These calculated values have been blurred a little, so none is exact

Q: What does approximate HSE06 hybrid DFT give for the magnesium-magnesium pair (Mg_Si–Mg_Si) in low quartz (silica) (remark: Mg_Si–Mg_Si can rearrange into a lower defect)?
A: The (0/-) acceptor level above the valence band is 3.4 eV.

Task: estimate the approximate HSE06 hybrid DFT result for the calcium-titanium pair (Ca_Zr–Ti_Zr) in monoclinic zirconia.
Answer: (2-/3-) triple acceptor level above the valence band 4.77 eV

Q: What does approximate HSE06 hybrid DFT give for the magnesium-tantalum pair (Mg_Hf–Ta_Hf) in HZO in Pc (an ordered alloy) (remark: the host may rearrange around Mg_Hf–Ta_Hf(+1))?
A: The (+/0) donor level above the valence band is 0.91 eV.

Q: What does approximate HSE06 hybrid DFT give for the calcium-nitrogen pair (Ca_Hf–N_O) in monoclinic hafnium oxide in P21/c?
A: The (+/0) donor level above the valence band is 2.11 eV.

Q: What does approximate HSE06 hybrid DFT give for the fluorine-lithium pair (F_O–Li_Ga) in monoclinic gallium oxide?
A: The (+/0) donor level above the valence band is 0.73 eV.

Task: estimate the approximate HSE06 hybrid DFT result for the aluminum-vacancy pair (Al_Si–Vac_C) in 4H-silicon carbide.
Answer: (-/2-) double acceptor level above the valence band 2.57 eV